## Ru4ZnAl2Sn (P4/mmm), (211) slab
ML-r2SCAN+rVV10 results
surface energy σ: 2.49 J/m^2